Surrogate-model predictions

According to ML-r2SCAN+rVV10, ScPt3(111) (Pm-3m)/YZn(111) (Pm-3m) has a separation work of 3.32 J m-2. According to ML-r2SCAN+rVV10, the La(111)/Mo2N(100) interface (remark: this method has passed no lab check, and failed one on pairs that react) has an ideal work of separation (W_sep) of 2.56 J m-2. At the ML-r2SCAN+rVV10 level, Pm-3m Sc3InN(100) on Pnma TiSi(001) shows a separation work of 2.69 J m-2. According to ML-r2SCAN+rVV10, Cr(100) (Im-3m)/KDyS2(10-14) (R-3m) (remark: this method failed a lab check: work of separation) has a separation work of 1.53 J m-2. At the ML-r2SCAN+rVV10 level, YGa2(10-11) (P6/mmm)/AlInP2(100) (P-4m2) [zincblende (110)] (remark: this method failed a lab check: work of separation) shows a separation work of 1.54 J m-2. According to ML-r2SCAN+rVV10, the Sr(001)/ZnTiO3(0001) interface (remark: this method failed a lab check: a work of adhesion's change between two substrates) has an ideal work of separation (W_sep) of 1.9 J m-2. At the ML-r2SCAN+rVV10 level, the TiN(001)/HfGeO4(112) interface (remark: this method failed a lab check: a work of adhesion's change between two substrates) shows an ideal work of separation (W_sep) of 2.3 J m-2. At the ML-r2SCAN+rVV10 level, Co2B(101) (I4/mcm)/NaCl(100) (Fm-3m) (remark: this method failed a lab check: work of separation) shows a separation work of 0.8 J m-2. According to ML-r2SCAN+rVV10, Co2FeAl(111) (Fm-3m)/FeNi3(100) (Pm-3m) has a separation work of 4.73 J m-2. At the ML-r2SCAN+rVV10 level, C2/m CuAl(10-1) on Pnma TlAgTe(101) (remark: this method failed a lab check: work of separation) shows a separation work of 1.2 J m-2. According to ML-r2SCAN+rVV10, CoAsS(010) (Pca21)/La3TaO7(100) (Cmcm) has a separation work of 0.67 J m-2. At the ML-r2SCAN+rVV10 level, CaTi2O4(001) (Cmcm)/HfTe2(0001) (P-3m1) shows a separation work of 1.15 J m-2.